Estimated by a model fitted to DFT

compound	theory	remark	work of separation [J/m²]
MnAs (10-10) on a TiAl3 (001) substrate	ML-predicted r²SCAN+rVV10	-	2.3
MoP2 (010) on a V (110) substrate	ML-predicted r²SCAN+rVV10	-	4
CrSb (0001) on a TaTe4 (100) substrate	ML-predicted r²SCAN+rVV10	-	1.3
In (101) in contact with WSi2 (101)	ML-predicted r²SCAN+rVV10	this method has passed no lab check, and failed one on pairs that react	1.7
LaPt2 (111) on a SiC2N4 (111) substrate	ML-predicted r²SCAN+rVV10	this method failed a lab check: work of separation	1.8
Pnma Cr3C2(001) on I4/mmm TiGa3(001)	ML-predicted r²SCAN+rVV10	-	4.5
Ru(0001) on YSi(010) (CrB structure)	ML-predicted r²SCAN+rVV10	this method has passed no lab check, and failed one on pairs that react	3
Pnnm CuSe2(010) on P4/mmm NbRu(101)	ML-predicted r²SCAN+rVV10	-	3.2
δ-NbN (100) on a K2PtS2 (001) substrate	ML-predicted r²SCAN+rVV10	this method failed a lab check: work of separation	0.3
Pm-3m LuPd(111) on P4/nmm LaCuOSe(101)	ML-predicted r²SCAN+rVV10	this method failed a lab check: work of separation	1.8
P63/mmc InGaO3(0001) on F-43m BeS(111)B	ML-predicted r²SCAN+rVV10	-	1.5
Ti3AlC (100) on a TaRu (101) substrate	ML-predicted r²SCAN+rVV10	-	4.3
Ag (100) on a MgB2 (0001) substrate	ML-predicted r²SCAN+rVV10	-	2.6
P63/mmc TaS2(0001) on I4/mcm Ta2Ni(110)	ML-predicted r²SCAN+rVV10	-	3.1
I-43d Y2C3(110) on Cmc21 BaMgF4(010)	ML-predicted r²SCAN+rVV10	this method failed a lab check: work of separation	1.1
PdSb2 (111) on a PdCu3 (111) substrate	ML-predicted r²SCAN+rVV10	-	2.4
SrPd5 (0001) on a NdPdBi (110) substrate	ML-predicted r²SCAN+rVV10	this method failed a lab check: work of separation	2.9
I4/mmm SrGa4(101) on P4/mmm PdHg(110)	ML-predicted r²SCAN+rVV10	-	2.1
P6/mmm ScB2(11-20) on P2/c Lu2WO6(100)	ML-predicted r²SCAN+rVV10	this method failed a lab check: work of separation	2
Fm-3m ScSb(100) on C2/m TaSb2(20-1)	ML-predicted r²SCAN+rVV10	-	0.8
Ti9Se2 (100) on a Nb (110) substrate	ML-predicted r²SCAN+rVV10	-	3.9
Ir (100) on a Zr5Si3 (0001) substrate	ML-predicted r²SCAN+rVV10	-	5.3
Fm-3m Au(100) on I41/amd CaCrO4(101)	ML-predicted r²SCAN+rVV10	this method failed a lab check: work of separation	0.6
Ag (100) on a TaB2 (10-11) substrate	ML-predicted r²SCAN+rVV10	-	2.2
LiPb (01-12) on a Tc (10-10) substrate	ML-predicted r²SCAN+rVV10	-	2.3
Nb4N5 (001) on a HfSiS (001) substrate	ML-predicted r²SCAN+rVV10	-	1
Nb2AlC (0001) on a Pd7Se4 (110) substrate	ML-predicted r²SCAN+rVV10	-	4.2
MoSi2 (001) on a Ca3SnO (100) substrate	ML-predicted r²SCAN+rVV10	this method failed a lab check: work of separation	1.4
ThRh3 (100) on an In4Se3 (010) substrate	ML-predicted r²SCAN+rVV10	this method failed a lab check: work of separation	2.4
Pmmn Cu3Al(100) on R-3m NaScO2(0001)	ML-predicted r²SCAN+rVV10	this method failed a lab check: work of separation	0.6
I4/mcm Nb5Si3(101) on P63/mmc Hf(0001)	ML-predicted r²SCAN+rVV10	-	4.1
Ta4AlC3 (0001) on a rhombohedral Al2O3 (0001) substrate	ML-predicted r²SCAN+rVV10	this method failed a lab check: work of separation	1.4